A machine-learned model estimated all of the following values to approximate the stated functional; they are not calculations or measurements. Some random noise has been added.

Surrogate r²SCAN puts the dopant segregation energy (positive if the dopant prefers the semiconductor interior to every interface site) for interstitial scandium sitting between the NbB (relaxed from COD 1511254) film and the Si(001) surface (remark: an idealized interface) at -3.3 eV.
For substitutional bismuth on the Ge site at the interface between YSi and Ge(110) (remark: an idealized interface), the surrogate r²SCAN dopant segregation energy (positive if the dopant prefers the semiconductor interior to every interface site) is -1.4 eV.
Question: For the cobalt interstitial at the buried interface of Pt (fcc)-covered Ge(001) (remark: an idealized interface), what is the segregation energy (minimum dopant energy over interface sites minus its energy within the semiconductor) in surrogate r²SCAN? Answer: -1.6 eV.
The surrogate r²SCAN data give the segregation energy (energy change on moving the dopant from inside the semiconductor to its most stable interface site) for a substitutional zinc atom placed at the Pd (fcc)-on-Si(110) interface (remark: an idealized interface) as about -1.6 eV.
